Within ML-r2SCAN with HSE06's shift, amorphous Te-doped Ta₂O₅ (14 cation % Te) (remark: a learned potential made the glass; this method failed a lab check) is found to have an estimated Tauc optical gap of 4.43 eV.
Within ML-r2SCAN with HSE06's shift, amorphous (Ge₀.₈₃Zr₀.₁₇)O₂ (remark: a learned potential made the glass; this method failed a lab check) is found to have an estimated Tauc optical gap of 5.03 eV.
amorphous Ge16Si24Te53Se7 was studied in ML-r2SCAN with HSE06's shift (remark: a learned potential made the glass; this method failed a lab check), where its estimated Tauc optical gap equals 0.96 eV.
amorphous Al73Si24Ca3 oxide was studied in ML-r2SCAN with HSE06's shift (remark: a learned potential made the glass; this method failed a lab check), where its estimated Tauc optical gap equals 5.91 eV.
amorphous Bi-B-Sr-Al-O (cation ratio Bi:B:Sr:Al = 74:14:8:4) was studied in ML-r2SCAN with HSE06's shift (remark: a learned potential made the glass; this method failed a lab check), where its estimated Tauc optical gap equals 3.20 eV.
amorphous Si₂₁.₇Al₁₅.₆B₃.₇O₃₂.₅N₂₆.₆ was studied in ML-r2SCAN with HSE06's shift (remark: a learned potential made the glass; this method failed a lab check), where its estimated Tauc optical gap equals 5.17 eV.
amorphous Zn58W28Sn14 oxide was studied in ML-r2SCAN with HSE06's shift (remark: a learned potential made the glass; this method failed a lab check), where its estimated Tauc optical gap equals 3.77 eV.
Within ML-r2SCAN with HSE06's shift, amorphous Ta-Ti-Hf-O (cation ratio Ta:Ti:Hf = 44:41:15) (remark: a learned potential made the glass; this method failed a lab check) is found to have an estimated Tauc optical gap of 4.28 eV.
amorphous Ta-Hf-Pb-O (cation ratio Ta:Hf:Pb = 70:20:10) was studied in ML-r2SCAN with HSE06's shift (remark: a learned potential made the glass; this method failed a lab check), where its estimated Tauc optical gap equals 4.56 eV.
amorphous Hf65Ta30Ge5 oxide was studied in ML-r2SCAN with HSE06's shift (remark: a learned potential made the glass; this method failed a lab check), where its estimated Tauc optical gap equals 4.95 eV.
amorphous Ba-Ta-O (cation ratio Ba:Ta = 53:47) was studied in ML-r2SCAN with HSE06's shift (remark: a learned potential made the glass; this method failed a lab check), where its estimated Tauc optical gap equals 5.27 eV.
amorphous Ta41Al29Ti30 oxide was studied in ML-r2SCAN with HSE06's shift (remark: a learned potential made the glass; this method failed a lab check), where its estimated Tauc optical gap equals 4.36 eV.
Within ML-r2SCAN with HSE06's shift, amorphous Ca48Si45B7 oxynitride with 42% N (remark: a learned potential made the glass; this method failed a lab check) is found to have an estimated Tauc optical gap of 4.74 eV.
Within ML-r2SCAN with HSE06's shift, amorphous lanthanum-scandium-selenium (55 at.% La, 17 at.% Sc and 28 at.% Se) (remark: a learned potential made the glass; this method failed a lab check) is found to have an estimated Tauc optical gap of 2.47 eV.
amorphous Si-doped La₂O₃ (16 cation % Si) was studied in ML-r2SCAN with HSE06's shift (remark: a learned potential made the glass; this method failed a lab check), where its estimated Tauc optical gap equals 5.20 eV.
Within ML-r2SCAN with HSE06's shift, amorphous Zr-Ba-Sc-O (cation ratio Zr:Ba:Sc = 61:29:10) (remark: a learned potential made the glass; this method failed a lab check) is found to have an estimated Tauc optical gap of 5.25 eV.
Within ML-r2SCAN with HSE06's shift, amorphous arsenic-antimony-tellurium (62 at.% As, 13 at.% Sb and 25 at.% Te) (remark: a learned potential made the glass; this method failed a lab check) is found to have an estimated Tauc optical gap of 0.55 eV.
amorphous Si₁₇.₅In₁₂.₆La₈O₅₃.₈N₈ was studied in ML-r2SCAN with HSE06's shift (remark: a learned potential made the glass; this method failed a lab check), where its estimated Tauc optical gap equals 3.97 eV.
Within ML-r2SCAN with HSE06's shift, amorphous Al₁₉Si₁₇.₁Y₁.₉O₅₅.₂N₆.₈ (remark: a learned potential made the glass; this method failed a lab check) is found to have an estimated Tauc optical gap of 5.78 eV.
amorphous germanium-tellurium-selenium (30 at.% Ge, 4 at.% Te and 66 at.% Se) was studied in ML-r2SCAN with HSE06's shift (remark: a learned potential made the glass; this method failed a lab check), where its estimated Tauc optical gap equals 1.53 eV.
amorphous Ge14Se43Ta43 was studied in ML-r2SCAN with HSE06's shift (remark: a learned potential made the glass; this method failed a lab check), where its estimated Tauc optical gap equals 2.15 eV.
amorphous Zr90Hf7Nb3 oxide was studied in ML-r2SCAN with HSE06's shift (remark: a learned potential made the glass; this method failed a lab check), where its estimated Tauc optical gap equals 4.84 eV.
Within ML-r2SCAN with HSE06's shift, amorphous As43Ge16S25Se16 (remark: a learned potential made the glass; this method failed a lab check) is found to have an estimated Tauc optical gap of 1.40 eV.
amorphous Sr/Ba-doped SiO₂ (17 cation % Sr and 5 cation % Ba) was studied in ML-r2SCAN with HSE06's shift (remark: a learned potential made the glass; this method failed a lab check), where its estimated Tauc optical gap equals 6.51 eV.
amorphous As33Sb23S24Te20 was studied in ML-r2SCAN with HSE06's shift (remark: a learned potential made the glass; this method failed a lab check), where its estimated Tauc optical gap equals 0.90 eV.
Within ML-r2SCAN with HSE06's shift, amorphous Al-Ba-Sr-Hf-O (cation ratio Al:Ba:Sr:Hf = 46:24:16:14) (remark: a learned potential made the glass; this method failed a lab check) is found to have an estimated Tauc optical gap of 5.32 eV.
amorphous Ta/Si-doped Sc₂O₃ (12 cation % Ta and 10 cation % Si) was studied in ML-r2SCAN with HSE06's shift (remark: a learned potential made the glass; this method failed a lab check), where its estimated Tauc optical gap equals 5.28 eV.
amorphous Ga49Si34W17 oxide was studied in ML-r2SCAN with HSE06's shift (remark: a learned potential made the glass; this method failed a lab check), where its estimated Tauc optical gap equals 4.55 eV.
amorphous Sn-Zn-Si-O (cation ratio Sn:Zn:Si = 54:30:16) was studied in ML-r2SCAN with HSE06's shift (remark: a learned potential made the glass; this method failed a lab check), where its estimated Tauc optical gap equals 2.61 eV.
amorphous La45Si41Al14 oxide was studied in ML-r2SCAN with HSE06's shift (remark: a learned potential made the glass; this method failed a lab check), where its estimated Tauc optical gap equals 6.25 eV.
amorphous La-Y-P-Hf-O (cation ratio La:Y:P:Hf = 46:30:12:12) was studied in ML-r2SCAN with HSE06's shift (remark: a learned potential made the glass; this method failed a lab check), where its estimated Tauc optical gap equals 5.40 eV.
amorphous Ti36Ag14Se50 was studied in ML-r2SCAN with HSE06's shift (remark: a learned potential made the glass; this method failed a lab check), where its estimated Tauc optical gap equals 1.87 eV.